{"compound": "Mg5Al", "space_group": "C2/m", "method": "ML-r²SCAN", "luminous transmittance of a 10 nm thick film [%]": 19.2}